ML estimates (not simulated directly).

ML-r2SCAN meta-GGA gives Ti$_4$C$_2$As (space group Cmcm) a sunlight absorbed by an opaque piece of 48.0 %. ML-r2SCAN meta-GGA predicts that CTi2Pd (space group P4/mmm) has a sunlight absorbed by an opaque piece of 44.5 %. ML-r²SCAN+U predicts that Bi2NiSbO8 (space group Cmmm) has a sunlight absorbed by an opaque piece of 75.4 %. ML-r2SCAN meta-GGA predicts that Ba$_3$PtAl$_3$Ge$_2$ (space group P-62m) has a sunlight absorbed by an opaque piece of 49.5 %.